According to ML-DFT-r2SCAN, Hf15Zr12Zn3N31 in P-6m2 has a G of 136 GPa. According to ML-DFT-r2SCAN, the (110) facet of AuNi in Pm-3m has a surface formation energy of 1.29 J/m2. According to ML-DFT-HSE06, the (100) surface of V2O5 in Pnma (from the bulk band edges) has an ionization potential (IP) of 9.71 eV. According to ML-r²SCAN+rVV10 with HSE06 band edges, the MnF2(110)/RbLuO2(0001) heterojunction has a barrier height for holes going from the film to the substrate of -3.57 eV.